Formula & Space group & Case & Method & Result \\
\hline
AlNi₂Te₄ & No. 2 & - & ML-DFT (r2SCAN) & cohesive energy with spin-orbit coupling 3.27 eV/atom \\
Sc2MnAg & P4/mmm & - & ML-DFT (r2SCAN) & reflectance (550 nm) 42.1 % \\
SrCa24Mg7O32 & Fmmm & - & ML-r2SCAN, of the electrons alone, at long wavelengths & refractive index 1.84 \\
C₂₀H₁₆ClNO & No. 2 & - & ML-hybrid DFT (HSE06) & predicted band gap with spin-orbit coupling 3.42 eV \\
TcTiZr & No. 156 & - & ML-DFT (r2SCAN) & colour CIELAB (L*) 80.6 \\
I₃Sc & No. 23 & - & ML-r2SCAN+rVV10 & highest phonon frequency 268 cm-1 \\
CuNi₆ & No. 121 & - & ML-DFT (r2SCAN) & reflectance (633 nm) 69.4 % \\
AlGaO₆SiSr & No. 14 & - & ML-r2SCAN shifted to the HSE06 gap & efficiency of an ideal solar cell 0.5 μm thick by direct absorption 0.0 % \\
GaRuSn₃Y & No. 139 & - & ML-r2SCAN+rVV10 & net magnetic moment 0.000 μB/atom \\
Ba₃Ni₂Sb₃ & No. 63 & - & ML-r2SCAN+rVV10 & states at Fermi level 0.427 per eV per atom \\
CuS₂Ta & No. 62 & at T = 300 K & ML-DFT (r2SCAN) & lattice thermal conductivity in 100 nm grains 3.84 W/(m K) \\
CaO₆PdTl₂ & No. 146 & - & ML-DFT (r2SCAN) & distance to the next valence band 0.020 eV \\
ordered SrSnAs₁.₅Sb₀.₅ & No. 5 & (100)-oriented surface & ML-r2SCAN+rVV10 & predicted gap at face 0.33 eV \\
Al₈InNi₂Pd₈Sc₁₃ & No. 146 & - & ML-DFT (r2SCAN) & density 5.49 g/cm³ \\
Ca3Bi4Sb4Rh & I41/a & - & ML-DFT (r2SCAN) & sunlight absorbed by an opaque piece 37.3 % \\
HfO₉SrW₂ & No. 17 & at T = 300 K & ML-DFT (r2SCAN) & isochoric heat capacity 2.17 MJ/(m³ K) \\